Calculated results with some random noise added

monoclinic HfO2 (space group P21/c), H atom at an interstitial site beside substitutional S on the O sublattice
functional: approximate HSE06
remark: S_O–H_i(+7) is lower with its parts further apart; S_O–H_i(+7) may not be converged; S_O–H_i(+5) may not be converged; a level of S_O–H_i may be missing
location of ε(+7/+5) above the valence band edge: 0.82 eV

4H-SiC, C_Si-P_Si complex
functional: approximate HSE06
ε(+1/-1) referenced to the valence band edge: 2.56 eV

wurtzite GaN, Cd on Ga's site next to Zn on Ga's site
functional: approximate HSE06
0/-1 level relative to the VBM: 0.76 eV